Values estimated by a neural network for real and hypothetical materials (not first-principles results):

ML-r2SCAN meta-GGA predicts that GaSb(100) contacted by ZrC has an interface energy of 0.66 J/m².

ML-r²SCAN+rVV10 predicts that orthorhombic Ca3AsN(001)/cubic ZnS(110) (remark: this method failed a lab check) has a work of separation of 1.17 J/m².

ML-r2SCAN meta-GGA gives Cr2K2AsSe3 (I4mm, no. 107) a formation energy of -0.90 eV/atom.

ML-r²SCAN+rVV10 with HSE06 band edges predicts that a hexagonal Pd2Si(10-10)/rhombohedral Al2O3(0001) Schottky contact (remark: this method failed a lab check) has an electron barrier of 4.81 eV.